ML-r2SCAN gives PbGe4Te4Se [R3m, rhombohedral] a static dielectric constant κ of 120.